trigonal ScFr3Br6 in #163; ML-r²SCAN+rVV10; vibrational Helmholtz energy A_vib at 100 K 2.0 meV atom⁻¹
Na2PbS3 in P63/mcm; ML-r²SCAN; vibrational Helmholtz energy A_vib at 100 K 25.5 meV atom⁻¹
rhombohedral MnBi2Cs4F12 in #166; ML-r²SCAN+U+rVV10; vibrational Helmholtz energy A_vib at 100 K 23.3 meV atom⁻¹
tetragonal Hf2Er2O5Se2 in #139; ML-r²SCAN; vibrational Helmholtz energy A_vib at 100 K 48.4 meV atom⁻¹
orthorhombic Cu2ScYK2Te6 in #63; ML-r²SCAN+rVV10; vibrational Helmholtz energy A_vib at 100 K 12.3 meV atom⁻¹
monoclinic NbYO4 in #14; ML-r²SCAN; vibrational Helmholtz energy A_vib at 100 K 63.4 meV atom⁻¹
CaWTeO5F2 in P21/c; ML-r²SCAN; vibrational Helmholtz energy A_vib at 100 K 61.2 meV atom⁻¹
trigonal Bi2Mg2Ba in #164; ML-r²SCAN; vibrational Helmholtz energy A_vib at 100 K 14.9 meV atom⁻¹
Cs3NaCrSn3S11 in P-1; ML-r²SCAN; vibrational Helmholtz energy A_vib at 100 K 25.4 meV atom⁻¹
triclinic AuCrC2F6 in #2; ML-r²SCAN; vibrational Helmholtz energy A_vib at 100 K 72.8 meV atom⁻¹
trigonal NaBF4 in #152; ML-r²SCAN; vibrational Helmholtz energy A_vib at 100 K 73.5 meV atom⁻¹
orthorhombic VPd2 in #62; ML-r²SCAN; vibrational Helmholtz energy A_vib at 100 K 25.6 meV atom⁻¹
Si3SbH9 in P-1; ML-r²SCAN+rVV10; vibrational Helmholtz energy A_vib at 100 K 160.2 meV atom⁻¹
orthorhombic Hg4RbK3As4 in #61; ML-r²SCAN+rVV10; vibrational Helmholtz energy A_vib at 100 K 5.9 meV atom⁻¹
orthorhombic IrSnCu33SrO42 in #46; ML-r²SCAN+U; vibrational Helmholtz energy A_vib at 100 K 59.9 meV atom⁻¹
orthorhombic RbVO5As in #19; ML-r²SCAN+U; vibrational Helmholtz energy A_vib at 100 K 67.4 meV atom⁻¹